# Properties predicted by machine learning for known or invented materials (not calculations)

[ML-r²SCAN+rVV10] Tl2GdUSe4 [P2/m]: enthalpy of formation = -1.4 eV/atom
[an ML model of a dielectric-dependent hybrid + spin-orbit coupling] β-AlGaO3/β-Al0.25In0.25Ga1.5O3 on β-Al1.5In0.25Ga0.25O3(010) (remark: this method failed a lab check): ΔE_v (first layer relative to the second layer) = -0.1 eV
[ML-r2SCAN meta-GGA] Sc₆Fe₂Cd [Immm, no. 71]: enthalpy of formation = -0.1 eV/atom
[ML-HSE06 on a learned potential's paths] TbSeBr [Pmmn, no. 59], bromine vacancy migration, ion charge: -1, path: the easiest: E_mig = 1.1 eV
[ML-r²SCAN+rVV10] La2MgBi2 [Cmc21] (remark: without LO-TO splitting): maximum zone-center phonon frequency (no LO-TO splitting) = 215 1/cm
[ML-r2SCAN meta-GGA] Ti₃Fe₂In [P222, no. 16], (101) slab: work function = 3.9 eV
[ML-r2SCAN meta-GGA] SbP3O9 [P21]: enthalpy of formation = -2.1 eV/atom
[ML-r2SCAN meta-GGA] Nb₂IrB₂ [P4/mbm, no. 127]: mean linear CTE at 300 K = 6 ppm/°C
[ML-r2SCAN meta-GGA] SrZr2As9 [P4/mmm]: bulk modulus = 78 GPa
[ML-r2SCAN meta-GGA] Cs₂NaAu₂ [C2/c, no. 15]: bare plasma frequency ω_pl = 2.0 eV
[ML-r²SCAN+rVV10] non-crystalline In₀.₈₁Ga₀.₁₄Si₀.₀₅Ox (remark: a learned potential made the glass): Young's modulus = 107 GPa
[ML-r2SCAN meta-GGA] Sc₂Hf₅NbN₈ [P3̄m1, no. 164]: bulk modulus = 267 GPa
[ML-HSE06 hybrid DFT] Ag₂HfTiO₅ [P2/m, no. 10]: ε_inf = 4.8
[ML-r²SCAN+rVV10 with HSE06 band edges] rhombohedral TeO₃(011̄2)/tetragonal LaOCl(001) stack, coincidence cell 2: ΔE_v (film relative to the substrate) = -1.8 eV
[ML-r2SCAN meta-GGA] non-crystalline silicon aluminum oxynitride (Si₀.₆₆Al₀.₃₄O₁.₁₃₅N₀.₄₆₃) (remark: a learned potential made the glass): predicted bandgap with tail states = 3.7 eV
[ML-r2SCAN meta-GGA] PdCu₂Au [P4/mmm, no. 123], (201) slab: CO adsorption energy (r2SCAN) = -1.4 eV
[ML-r²SCAN+rVV10] interface between RuAl(110) and CeO₂(111) (remark: this method failed a lab check): ideal work of separation = 1.9 J/m^2
[ML-r2SCAN meta-GGA] PrCuIn4 [Cmcm], neutral Cu vacancy, Cu-rich: E_form = 0.2 eV
[ML-r2SCAN meta-GGA] CaGa6Se10 [C2]: bulk modulus = 29 GPa
[ML-r2SCAN meta-GGA] amorphous Si72Y28 oxynitride with 29% N (remark: a learned potential made the glass): formation energy per atom = -2.6 eV/atom
[ML-r2SCAN meta-GGA] AgYMg₄ [F4̄3m, no. 216]: bare plasma frequency ω_pl = 3.6 eV
[ML-r2SCAN meta-GGA] MgGa₂SiO₄(OH)₄ [I4₁/a, no. 88]: r2SCAN-calculated ε_inf = 2.9
[ML-r2SCAN meta-GGA] HfNbOs4Al2 [P4/mmm]: bulk modulus = 260 GPa
[ML-r²SCAN+rVV10] K₂NaSb [I4̄m2, no. 119], temperature: 300 K: isotopically pure lattice thermal conductivity = 1.0 W/mK